Machine-learning estimates, not calculations

{"formula": "TaB2 (10-11) [P6/mmm] on top of BaSiF6 (11-20) [R-3m]", "xc": "ML-estimated r²SCAN+rVV10", "remark": "this method failed a lab check: work of separation", "work of separation W_sep [J/m²]": 0.37}
{"formula": "TiRu (100) [Pm-3m] on top of TiO (20-1) [C2/m]", "xc": "ML-estimated r²SCAN+rVV10", "work of separation W_sep [J/m²]": 5.04}
{"formula": "Ta3B2 (110) [P4/mbm] on top of BaAl2Te4 (100) [P4/nbm]", "xc": "ML-estimated r²SCAN+rVV10", "remark": "this method failed a lab check: work of separation", "work of separation W_sep [J/m²]": 1.91}
{"formula": "Ta3S2 (010) [Aem2] on top of NbIr3 (110) [Pm-3m]", "xc": "ML-estimated r²SCAN+rVV10", "work of separation W_sep [J/m²]": 2.16}
{"formula": "Re (10-10) [P6_3/mmc] on top of Au (100) [Fm-3m]", "xc": "ML-estimated r²SCAN+rVV10", "work of separation W_sep [J/m²]": 3.39}
{"formula": "Rb2PtC2 (10-10) [P-3m1] on top of AgCl (110) [Fm-3m]", "xc": "ML-estimated r²SCAN+rVV10", "work of separation W_sep [J/m²]": 0.44}
{"formula": "Ac (111) [Fm-3m] on top of K2PdCl4 (100) [P4/mmm]", "xc": "ML-estimated r²SCAN+rVV10", "remark": "this method failed a lab check: work of separation", "work of separation W_sep [J/m²]": 1.95}
{"formula": "LaMg (110) [Pm-3m] on top of TiIr3 (110) [Pm-3m]", "xc": "ML-estimated r²SCAN+rVV10", "work of separation W_sep [J/m²]": 4.42}
{"formula": "AlF3 (01−12)–Ce (111) interface", "xc": "ML-estimated r²SCAN+rVV10", "remark": "this method failed a lab check: a work of adhesion's change between two substrates", "work of separation W_sep [J/m²]": 1.08}
{"formula": "P42/nmc ZrO2(101) on Fd-3m MgRh2O4(111)", "xc": "ML-estimated r²SCAN+rVV10", "work of separation W_sep [J/m²]": 1.44}
{"formula": "Cmcm NiB(010) on P6/mmm YSi2(11-20)", "xc": "ML-estimated r²SCAN+rVV10", "work of separation W_sep [J/m²]": 2.03}
{"formula": "NbC (100) [Fm-3m] on top of MgSb2O6 (100) [P4_2/mnm]", "xc": "ML-estimated r²SCAN+rVV10", "remark": "this method failed a lab check: work of separation", "work of separation W_sep [J/m²]": 1.92}
{"formula": "Ta2B (101) [I4/mcm] on top of WC (10-10) [P-6m2]", "xc": "ML-estimated r²SCAN+rVV10", "work of separation W_sep [J/m²]": 4.89}
{"formula": "P6222 CrSi2(10-10) on Pnnm OsSb2(110)", "xc": "ML-estimated r²SCAN+rVV10", "work of separation W_sep [J/m²]": 2.61}
{"formula": "Sr2GeSe4 (010) [Ama2] on top of ZrS3 (001) [P2_1/m]", "xc": "ML-estimated r²SCAN+rVV10", "work of separation W_sep [J/m²]": 0.32}
{"formula": "AlInP2 (100) [P-4m2] [zincblende (110)] on top of Ca3SiO (001) [Pnma]", "xc": "ML-estimated r²SCAN+rVV10", "work of separation W_sep [J/m²]": 1.35}
{"formula": "LaMg2 (100) [Fd-3m] on top of SmRh (110) [Pm-3m]", "xc": "ML-estimated r²SCAN+rVV10", "work of separation W_sep [J/m²]": 2.14}
{"formula": "BaAg2 (112) [Imma] on top of YZn (110) [Pm-3m]", "xc": "ML-estimated r²SCAN+rVV10", "work of separation W_sep [J/m²]": 1.65}
{"formula": "V (100) [Im-3m] on top of MoN (10-11) [P6_3mc]", "xc": "ML-estimated r²SCAN+rVV10", "work of separation W_sep [J/m²]": 4.95}
{"formula": "C2/m Nb6C5(11-1) on P-3m1 HfS2(0001)", "xc": "ML-estimated r²SCAN+rVV10", "remark": "this method failed a lab check: work of separation", "work of separation W_sep [J/m²]": 1.53}
{"formula": "MoTe2 (0001) [P6_3/mmc] on top of Sm2O2S (01-11) [P-3m1]", "xc": "ML-estimated r²SCAN+rVV10", "work of separation W_sep [J/m²]": 0.28}
{"formula": "ZnTiO3 (0001)–CuAu (101) interface", "xc": "ML-estimated r²SCAN+rVV10", "remark": "this method failed a lab check: a work of adhesion's change between two substrates", "work of separation W_sep [J/m²]": 1.02}
{"formula": "P6/mmm MgB2(10-10) on P21/m MoTe2(001)", "xc": "ML-estimated r²SCAN+rVV10", "work of separation W_sep [J/m²]": 1.33}
{"formula": "TlI (010) [Cmcm] on top of RbO (011) [Immm]", "xc": "ML-estimated r²SCAN+rVV10", "work of separation W_sep [J/m²]": 0.31}
{"formula": "ZrGe2 (021) [Cmcm] on top of BaF2 (111) [Fm-3m]", "xc": "ML-estimated r²SCAN+rVV10", "remark": "this method failed a lab check: work of separation", "work of separation W_sep [J/m²]": 0.46}
{"formula": "Fm-3m CdF2(110) on Fm-3m Li2Se(111)", "xc": "ML-estimated r²SCAN+rVV10", "work of separation W_sep [J/m²]": 1.2}
{"formula": "Tm (10-10) [P6_3/mmc] on top of AlP (110) [F-43m]", "xc": "ML-estimated r²SCAN+rVV10", "remark": "this method failed a lab check: work of separation", "work of separation W_sep [J/m²]": 2.43}
{"formula": "TmNiSb (100) [F-43m] on top of Cu2ZnGeTe4 (001) [I-4]", "xc": "ML-estimated r²SCAN+rVV10", "work of separation W_sep [J/m²]": 1.9}
{"formula": "Zr3AlN (010) [Cmcm] on top of InGaO3 (0001) [P6_3/mmc]", "xc": "ML-estimated r²SCAN+rVV10", "remark": "this method failed a lab check: work of separation", "work of separation W_sep [J/m²]": 3.92}
{"formula": "P6/mmm VB2(10-11) on Pnma ScAlO3(100)", "xc": "ML-estimated r²SCAN+rVV10", "remark": "this method failed a lab check: work of separation", "work of separation W_sep [J/m²]": 1.21}
{"formula": "Pm-3m TmIn3(110) on Fm-3m Mg2Sn(110)", "xc": "ML-estimated r²SCAN+rVV10", "remark": "this method failed a lab check: work of separation", "work of separation W_sep [J/m²]": 1.52}
{"formula": "Zr2InN (0001) [P6_3/mmc] on top of V3Si (111) [Pm-3n]", "xc": "ML-estimated r²SCAN+rVV10", "work of separation W_sep [J/m²]": 4.19}